{"formula": "Si₇Sc₅", "sg": "C2/m", "case": "Si vacancy hopping, path: the easiest", "xc": "ML-r²SCAN on a learned potential's paths", "activation barrier for hopping [eV]": 0.5}
{"formula": "germanium-antimony-selenium glass (36 at.% Ge, 11 at.% Sb and 53 at.% Se)", "xc": "ML-HSE06", "remark": "a learned potential made the glass", "estimated electronic band gap ignoring tail states [eV]": 1.8}
{"formula": "film of rhombohedral BaTiO₃(112̄0) on zinc-blende BN(110)", "xc": "ML-r²SCAN+rVV10 with HSE06 band edges", "valence band discontinuity ΔEv (positive if higher in BaTiO₃) [eV]": -1.8}
{"formula": "DyVO₄", "sg": "Pbcn", "case": "(023) facet, from the bulk band edges", "xc": "ML-r2SCAN", "remark": "4f levels left out", "E_vac − E_VBM [eV]": 7.9}